A fitted model's guesses for known or invented materials (not first-principles results).

Calculations on the (101) surface of Mg2FeF6 [P42/mnm] (from the bulk band edges) with ML-r2SCAN+U yield an ionization potential of 5.82 eV.
With ML-DFT (r2SCAN), we obtain for Pb3(AsO4)2 [R-3m] an effective mass (holes) of 1.88 m_0.
With ML-r2SCAN with hybrid band edges, we obtain for the a-Al₀.₉Y₀.₁O₁.₅/ML MoSe₂ insulator-semiconductor interface (remark: a learned potential made the glass; this method failed a lab check) an electron injection barrier of 1.87 eV.
Calculations on LiSiSe2 [R-3] with ML-DFT (r2SCAN) yield a modulus of rigidity (G) of 15.9 GPa.
With ML-r2SCAN with HSE06's shift, we obtain for non-crystalline Al₂O₃–SiO₂–GeO₂–MgO (42.9 mol% Al₂O₃, 27.1 mol% SiO₂, 17.1 mol% GeO₂, 12.9 mol% MgO) (remark: a learned potential made the glass; this method failed a lab check) an estimated band gap energy by the Tauc method of 5.11 eV.
With ML-DFT (r2SCAN), we obtain for Cr₆GeSi₆Ta₃Zr₃ [P4/mbm] a resistivity ρ at 300 K of 94 μΩ·cm.
Calculations on nickel substituting for tungsten in Nb₂O₁₀TiW [P2₁/m] with ML-r2SCAN with HSE06 band edges (remark: further charges may be stable) yield a trap level Et − Ev (+/0) of 1.15 eV.
Calculations on a pair of B_Ag and Ag_B antisite defects in Ag₈BGa₇O₁₆ [C2/m] (charge: 0) with ML-DFT (r2SCAN) yield a formation energy of a close antisite pair of 5.33 eV.
With ML-DFT (r2SCAN), we obtain for a (100) slab of Al₂₃Sc₆ [Fm3̄m] a surface energy of 1.21 J/m2.
With ML-DFT (r2SCAN), we obtain for TiZn₃ on top of Ge(100) an interface energy per unit area of 0.67 J/m2.
With ML-DFT (r2SCAN), we obtain for Ca₂Cu₂In [P4/mbm] a resistivity ρ at 300 K of 20.1 μΩ·cm.
With ML-r2SCAN+rVV10 with HSE06 band edges, we obtain for Pb(111)/Li₂SiO₃(100) an n-type barrier height of 3.55 eV.
With ML-DFT (r2SCAN), we obtain for RbPaTiO5 [C2/c] a static εr of 14.2.
Calculations on La₂Se₅ [Cmcm] with ML-r2SCAN+rVV10 yield a modulus of rigidity (G) of 30.7 GPa.
With ML-DFT (r2SCAN), we obtain for a (100) slab of C₁₀H₅BrO₃ [P1̄] an ionization potential of 5.73 eV.
With ML-DFT (r2SCAN), we obtain for a (111) slab of Cl₃N₂Ti [Ia3̄] a workfunction of 5.89 eV.
Calculations on the a-Nb₀.₇Si₀.₃O₂.₃₅/GaN insulator-semiconductor interface with ML-r2SCAN with hybrid band edges (remark: a learned potential made the glass; this method failed a lab check) yield an electron injection barrier of 1.02 eV.
Calculations on ML InSe contacted by VSe₂ with ML-r2SCAN+rVV10 yield a rigid work of separation of 0.25 J/m2.
With ML-r2SCAN+rVV10, we obtain for a bilayer of MoCoTeO₆ (remark: this method failed a lab check) a separation energy per unit area of 0.543 J/m2.
With ML-r2SCAN+rVV10, we obtain for ML Bi₂Se₃ contacted by Pb(111) a rigid work of separation of 0.45 J/m2.
With ML-hybrid DFT (HSE06), we obtain for Ga₂LiO₅Sc [P1̄] an estimated energy band gap of 5.04 eV.
With an ML model of the study of adsorption in HSE06+D4 (starting from r2SCAN's structures), we obtain for a (201) slab of N₅Ti₄ [C2/m] an adsorption energy ΔE_O calculated with HSE06+D4 of 0.58 eV.
Calculations on non-crystalline Sc₀.₃₆Si₀.₃₄Sr₀.₂₄Al₀.₀₆O₁.₂₉N₀.₁₈ with an ML model of a learned potential yield a volumetric mass density of 3.53 g/cm³.
Calculations on FeGa3 [P2/c] with ML-DFT (r2SCAN) yield a modulus of rigidity (G) of 66 GPa.
With ML-r2SCAN+rVV10, we obtain for a (102) slab of As₄BeGeIn₂ [I4̄2m] an ionization potential of 5.16 eV.
Calculations on a (011) slab of Bi₃Ca₆LaSi₂ [P1] with ML-r2SCAN+D4 yield a surface energy of 0.74 J/m2.
Calculations on the (001) surface of Y6AgS5 [C2/m] with ML-DFT (r2SCAN) yield a surface energy of 1.12 J/m2.
With ML-DFT (r2SCAN), we obtain for Sc3NiCu2 [Cmmm] a formation energy per atom of -0.31 eV/atom.
With ML-r2SCAN+rVV10, we obtain for a (101) slab of S₂Sb₂Se [P2₁/c] a surface energy of 0.27 J/m2.
With an ML model of a dielectric-dependent hybrid + SOC, we obtain for the La₀.₅Y₀.₅Al₀.₅Sc₀.₅O₃/CaSnO₃ interface, coherently strained to (001)-oriented GdScO₃ (remark: this method failed a lab check) a conduction band offset of CaSnO₃ with respect to La₀.₅Y₀.₅Al₀.₅Sc₀.₅O₃ of -2.44 eV.
Calculations on MnGa2O4 [I-4] with ML-PBEsol+U yield a static εr of 8.0.
Calculations on the (021) surface of Tl3TcBr7 [Cm] with ML-r2SCAN+rVV10 yield a surface energy of 0.20 J/m2.